Surrogate-model predictions

Ba2Nb5O9(001) (P4/mmm)/Cu3NbSe4(100) (P-43m) junction / ML-r²SCAN+rVV10 (remark: this method failed a lab check: work of separation) / work of separation W_sep 1.47 J/m²
WB(001) (I4_1/amd)/SrMg(100) (Pm-3m) junction / ML-r²SCAN+rVV10 / work of separation W_sep 2.1 J/m²
AuSn(0001) (P6_3/mmc)/ThRh3(111) (Pm-3m) junction / ML-r²SCAN+rVV10 / work of separation W_sep 2.69 J/m²
Mo3Al2C(110) (P4_132)/CoAl(110) (Pm-3m) junction / ML-r²SCAN+rVV10 / work of separation W_sep 3.8 J/m²